Machine-learning estimates, not calculations

## BaNb₄O₆ (001) grown on AlSb (110)
ML-estimated r²SCAN+rVV10 results
remark: this method failed a lab check: work of separation
work of separation: 0.57 J/m²

## Ge (110) grown on AgGaS₂ (101)
ML-estimated r²SCAN+rVV10 results
work of separation: 1.07 J/m²

## Ag₃Sn (001) grown on ZrH₂ (101)
ML-estimated r²SCAN+rVV10 results
work of separation: 1.56 J/m²

## Cd (101̄1) grown on Bi (011̄2)
ML-estimated r²SCAN+rVV10 results
work of separation: 0.86 J/m²